Pd₃Ag (space group #221) by ML-r²SCAN -> plasma energy ħω_p 6.2 eV
SrPd₂AsP (space group #139) by ML-r²SCAN -> plasma energy ħω_p 4.4 eV
NiRhGa₆ (space group #12) by ML-r²SCAN -> plasma energy ħω_p 4.8 eV
Ti₆MnAl₃ (space group #11) by ML-r²SCAN -> plasma energy ħω_p 1.5 eV
Ba₆Al₂Zn₉CuGe₃ (space group #12) by ML-r²SCAN -> plasma energy ħω_p 2.4 eV
La₃Be₂Cd₃Fe₁₀ (space group #221) by ML-r²SCAN -> plasma energy ħω_p 2.8 eV
BaGa2RuRh (space group P-6m2) by ML-r²SCAN -> plasma energy ħω_p 3.6 eV
La₂Zr₂NbBi₂ (space group #139) by ML-r²SCAN -> plasma energy ħω_p 2.8 eV
Be9V2ZnSi3Ni15 (space group Pca21) by ML-r²SCAN -> plasma energy ħω_p 2.8 eV
YbSb₂Cu₄ (space group #166) by ML-r2SCAN, from the Fermi surface -> average plasma frequency 3.5 eV
La₃Pt₄As₄ (space group #71) by ML-r²SCAN -> plasma energy ħω_p 2.7 eV
MgPd₄B₄ (space group #142) by ML-r²SCAN -> plasma energy ħω_p 3.3 eV
Sc₆InBi (space group #123) by ML-r²SCAN -> plasma energy ħω_p 2.7 eV
CaZn₂Pd₂Ge₂ (space group #166) by ML-r²SCAN -> plasma energy ħω_p 5.5 eV
Ag₂CoSb (space group #123) by ML-r²SCAN -> plasma energy ħω_p 4.1 eV
Sr₂CuAuAl₄ (space group #38) by ML-r²SCAN -> plasma energy ħω_p 4.1 eV